Surrogate-model predictions

Task: estimate the ML-predicted r²SCAN+rVV10 result for Cmcm BaPdS2(010) on Pnma Ca3AsN(110).
Answer: ideal work of separation (W_sep) 0.91 J m⁻²

Q: What does ML-predicted r²SCAN+rVV10 give for R-3m RbLuSe2(10-14) on P63mc GaN(11-20)?
A: The ideal work of separation (W_sep) is 0.81 J m⁻².

Task: estimate the ML-predicted r²SCAN+rVV10 result for the HfH2(101) (I4/mmm)/Sr3SiO5(100) (P4/ncc) interface (remark: this method failed a lab check: work of separation).
Answer: ideal work of separation (W_sep) 0.84 J m⁻²

Task: estimate the ML-predicted r²SCAN+rVV10 result for Pm-3n W(100) on F-43m BeTe(100) (remark: this method failed a lab check: work of separation).
Answer: ideal work of separation (W_sep) 2.41 J m⁻²

Task: estimate the ML-predicted r²SCAN+rVV10 result for the Sc2C(01-11) (P-3m1)/Bi(01-12) (R-3m) interface.
Answer: ideal work of separation (W_sep) 1.79 J m⁻²

Q: What does ML-predicted r²SCAN+rVV10 give for the RuB2(110) (Pmmn)/SrTiO3(100) (Pm-3m) interface (remark: this method failed a lab check: work of separation)?
A: The ideal work of separation (W_sep) is 1.62 J m⁻².

Q: What does ML-predicted r²SCAN+rVV10 give for the MnTiO3(01-12) (R-3)/CdCN2(01-12) (R-3m) interface?
A: The ideal work of separation (W_sep) is 1.03 J m⁻².

Q: What does ML-predicted r²SCAN+rVV10 give for Pt(111) in contact with W-terminated CuAl2-type W2B(001) (remark: this method has passed no lab check, and failed one on pairs that react)?
A: The separation work is 6.25 J m⁻².

Task: estimate the ML-predicted r²SCAN+rVV10 result for the Ag(100) (Fm-3m)/Pt2Si(101) (I4/mmm) interface.
Answer: ideal work of separation (W_sep) 2.28 J m⁻²

Q: What does ML-predicted r²SCAN+rVV10 give for the TaTe2(20-1) (C2/m)/SnO2(100) (P4_2/mnm) interface (remark: this method failed a lab check: work of separation)?
A: The ideal work of separation (W_sep) is 0.36 J m⁻².

Task: estimate the ML-predicted r²SCAN+rVV10 result for the W2C(101) (Pbcn)/CaAg(010) (Cmcm) interface.
Answer: ideal work of separation (W_sep) 2.66 J m⁻²

Task: estimate the ML-predicted r²SCAN+rVV10 result for Fm-3m Co2MnSi(211) on P63/mmc Re(0001).
Answer: ideal work of separation (W_sep) 4.71 J m⁻²